Machine-learning estimates, not calculations

Formula & Symmetry & System & Method & Result \\
\hline
hexagonal La$_{2}$O$_{3}$ & P-3m1 & N-Li pair (N$_\text{O}$–Li$_\text{i}$) & surrogate HSE06 hybrid DFT & binding energy of the complex (N$_\text{O}^{-}$ + Li$_\text{i}^{-}$ ⇌ (N$_\text{O}$–Li$_\text{i}$)$^{2-}$, positive means attraction) 0.08 eV \\
monoclinic HfO2 & P21/c & Ba on Hf's site next to La on Hf's site & ML-predicted HSE06 hybrid DFT & binding energy of the complex (Ba$_\text{Hf}^{0}$ + La$_\text{Hf}^{0}$ ⇌ (Ba$_\text{Hf}$–La$_\text{Hf}$)$^{0}$, positive means attraction) 0.7 eV \\
C & Fd-3m & Mg on C's site next to interstitial K & ML-estimated HSE06 hybrid DFT & binding energy of the complex (Mg$_\text{C}^{-}$ + K$_\text{i}^{+}$ ⇌ (Mg$_\text{C}$–K$_\text{i}$)$^{0}$, positive means attraction) 2.74 eV \\
β-Si3N4 & P63/m & Ga on Si's site next to a vacancy of N & surrogate HSE06 hybrid DFT & binding energy of the complex (Ga$_\text{Si}^{-}$ + V$_\text{N}^{0}$ ⇌ (Ga$_\text{Si}$–V$_\text{N}$)$^{-}$, positive means attraction) 0.99 eV \\
zinc-blende BAs & - & Cl-vacancy pair (Cl$_\text{As}$–V$_\text{As}$) & ML-estimated HSE06 hybrid DFT & binding energy of the complex (Cl$_\text{As}^{+}$ + V$_\text{As}^{0}$ ⇌ (Cl$_\text{As}$–V$_\text{As}$)$^{+}$, positive means attraction) 1.3 eV \\
rutile GeO2 & P42/mnm & interstitial Cr next to interstitial Li & estimated HSE06 hybrid DFT & binding energy of the complex (Cr$_\text{i}^{2+}$ + Li$_\text{i}^{+}$ ⇌ (Cr$_\text{i}$–Li$_\text{i}$)$^{3+}$, positive means attraction) -0.38 eV \\
2H-WS$_{2}$ & - & Al-Sn pair (Al$_\text{W}$–Sn$_\text{W}$) & ML-estimated HSE06 hybrid DFT & binding energy of the complex (Al$_\text{W}^{-}$ + Sn$_\text{W}^{0}$ ⇌ (Al$_\text{W}$–Sn$_\text{W}$)$^{-}$, positive means attraction) 0.12 eV \\
alpha-Ge & - & B-Cu pair (B$_\text{Ge}$–Cu$_\text{i}$) & ML-HSE06 hybrid DFT & binding energy of the complex (E$_{F}$ at the CBM, positive means attraction) 0.39 eV \\
zinc-blende ZnSe & - & Li-Y pair (Li$_\text{Zn}$–Y$_\text{Zn}$) & ML-predicted HSE06 hybrid DFT & binding energy of the complex (Li$_\text{Zn}^{-}$ + Y$_\text{Zn}^{+}$ ⇌ (Li$_\text{Zn}$–Y$_\text{Zn}$)$^{0}$, positive means attraction) 0.43 eV \\
β-Ga2O3 & C2/m & Sr on Ga's site next to Zn on Ga's site & surrogate HSE06 hybrid DFT & binding energy of the complex (Sr$_\text{Ga}^{0}$ + Zn$_\text{Ga}^{+}$ ⇌ (Sr$_\text{Ga}$–Zn$_\text{Ga}$)$^{+}$, positive means attraction) 0.56 eV \\
HfSiO4 & I41/amd & P on Hf's site next to interstitial F & estimated HSE06 hybrid DFT & binding energy of the complex (P$_\text{Hf}^{-}$ + F$_\text{i}^{-}$ ⇌ (P$_\text{Hf}$–F$_\text{i}$)$^{2-}$, positive means attraction) 0.4 eV \\
MgO & Fm-3m & Fe on Mg's site next to interstitial Li & ML-predicted HSE06 hybrid DFT & binding energy of the complex (neutral pair from neutral constituents, positive means attraction) 1.31 eV \\
wurtzite AlN & P63mc & W on Al's site next to a vacancy of N & ML-estimated HSE06 hybrid DFT & binding energy of the complex (W$_\text{Al}^{2+}$ + V$_\text{N}^{+}$ ⇌ (W$_\text{Al}$–V$_\text{N}$)$^{3+}$, positive means attraction) -0.39 eV \\
4H-SiC & - & O-Cu pair (O$_\text{Si}$–Cu$_\text{i}$) & ML-HSE06 hybrid DFT & binding energy of the complex (O$_\text{Si}^{0}$ + Cu$_\text{i}^{-}$ ⇌ (O$_\text{Si}$–Cu$_\text{i}$)$^{-}$, positive means attraction) 2.56 eV \\
theta-Al$_{2}$O$_{3}$ & - & defect pair of Be at the Al position and an interstitial vanadium atom & ML-estimated HSE06 hybrid DFT & binding energy of the complex (E$_{F}$ at midgap, positive means attraction) 1.93 eV \\
h-BN & P6$_{3}$/mmc & As-W pair (As$_\text{N}$–W$_\text{B}$) & ML-estimated HSE06 hybrid DFT & binding energy of the complex (As$_\text{N}^{0}$ + W$_\text{B}^{2+}$ ⇌ (As$_\text{N}$–W$_\text{B}$)$^{2+}$, positive means attraction) 1.59 eV \\